Machine-learning estimates for possibly hypothetical materials:

Calculations on the interface between RuRe and a-HfO$_{2}$ with ML-r²SCAN (remark: a learned potential made the glass) yield a W$_{sep}$ (unrelaxed) of 2.23 J/m².

Calculations on largely disordered PbRu on amorphous HfO2 with 2 O/nm² between them with ML-r²SCAN (remark: a learned potential made the glass) yield a W$_{sep}$ (unrelaxed) of 1.50 J/m².

With ML-r²SCAN, we obtain for the interface between crystalline NbTaN$_{2}$ and a-HfSiO$_{4}$ (remark: a learned potential made the glass) a W$_{sep}$ (unrelaxed) of 0.75 J/m².

Calculations on the interface between Zr$_{3}$Ti and a-Al$_{2}$O$_{3}$ with ML-r²SCAN (remark: a learned potential made the glass) yield a W$_{sep}$ (unrelaxed) of 3.87 J/m².

Calculations on crystalline NbScN2 on amorphous ZrO2 with 4.5 O/nm² between them with ML-r²SCAN (remark: a learned potential made the glass) yield a W$_{sep}$ (unrelaxed) of 5.09 J/m².

With ML-r²SCAN, we obtain for the interface between Ti$_{3}$Cu and a-SiO$_{2}$ (remark: a learned potential made the glass) a W$_{sep}$ (unrelaxed) of 2.71 J/m².

Calculations on V3Nb on amorphous HfO2 with 2 O/nm² between them with ML-r²SCAN (remark: a learned potential made the glass) yield a W$_{sep}$ (unrelaxed) of 3.46 J/m².

Calculations on AgFe on amorphous HfO2 with 7 O/nm² between them with ML-r²SCAN (remark: a learned potential made the glass) yield a W$_{sep}$ (unrelaxed) of 2.71 J/m².

With ML-r²SCAN, we obtain for TcSr3 on amorphous ZrO2 (remark: a learned potential made the glass) a W$_{sep}$ (unrelaxed) of 2.96 J/m².

With ML-r²SCAN, we obtain for the interface between largely disordered Ni$_{3}$Zr and a-ZrO$_{2}$ (remark: a learned potential made the glass) a W$_{sep}$ (unrelaxed) of 3.69 J/m².

With ML-r²SCAN, we obtain for Nb3Ni on amorphous ZrO2 (remark: a learned potential made the glass) a W$_{sep}$ (unrelaxed) of 3.26 J/m².

Calculations on the interface between IrSi$_{3}$ and a-HfO$_{2}$ with ML-r²SCAN (remark: a learned potential made the glass) yield a W$_{sep}$ (unrelaxed) of 2.16 J/m².

With ML-r²SCAN, we obtain for the interface between largely disordered La$_{3}$Mg and a-ZrO$_{2}$ (remark: a learned potential made the glass) a W$_{sep}$ (unrelaxed) of 3.97 J/m².

Calculations on the interface between crystalline AgIr and a-Al$_{2}$O$_{3}$, interfacial oxygen 4.5 nm⁻² with ML-r²SCAN (remark: a learned potential made the glass) yield a W$_{sep}$ (unrelaxed) of 1.96 J/m².

Calculations on the interface between InBi and a-ZrO$_{2}$ with ML-r²SCAN (remark: a learned potential made the glass) yield a W$_{sep}$ (unrelaxed) of 0.35 J/m².

Calculations on crystalline PdTaC2 on amorphous Al2O3 with ML-r²SCAN (remark: a learned potential made the glass) yield a W$_{sep}$ (unrelaxed) of 1.16 J/m².